Learned estimates of DFT results.

Q: What does ML-DFT-r2SCAN give for tantalum dissolved at low concentration in Mo?
A: The E_sol relative to the pure solute element is -0.7 eV.

Task: estimate the ML-r²SCAN+rVV10 result for a-Sb33Se54Te13 (remark: a learned potential made the glass).
Answer: Young's modulus 20 GPa

Task: estimate the ML-r²SCAN+rVV10 result for C12H10Cu3Br3N6 (space group P-1).
Answer: m_e* 6 m₀

Q: What does ML-RPBE give for a N2SiSrTi3(1 0 2) slab (space group P4/nmm)?
A: The RPBE ΔE_ads(*C) is 1.6 eV.

Q: What does an ML model of a learned potential give for a-Ga25Sb5Te70?
A: The volumetric mass density is 5.4 g/cc.

Q: What does ML-DFT-HSE06 give for antisite Se on the Cl sublattice (Se_{Cl}) in AsBa2Cl2Cu2F5Se2 (space group P-1) (remark: further charges may be stable)?
A: The E(0/1-) - E_VBM is 0.8 eV.

Q: What does an ML model of the study of adsorption in HSE06+D4 (starting from r²SCAN's structures) give for the (11-1) surface of Li4Zn7CdGa4Se16 (space group C2/c)?
A: The oxygen adsorption energy E_ads at the HSE06-D4 level is 1.9 eV.

Q: What does ML-DFT-r2SCAN give for C4ScVW2 (space group Cmmm)?
A: The compression modulus is 306 GPa.